Machine-learning estimates for possibly hypothetical materials

According to ML-r2SCAN, Sc4Ti8Ni6Ag3 in P63mc has a rigidity modulus of 43.5 GPa.